Surrogate-model predictions

wurtzite ZnO, As-on-Zn substitution immediately neighbouring Cl occupying one O site by surrogate HSE06 => complex binding energy with E_F at the valence band's top -1.78 eV
InGaZnO4 [P2/m], Sc atom occupying an In site beside substitutional Ga on the In sublattice, an ordered alloy by ML-estimated HSE06 => charge-conserving binding energy for Ga_In(0) + Sc_In(0) → Ga_In–Sc_In(0) -0.01 eV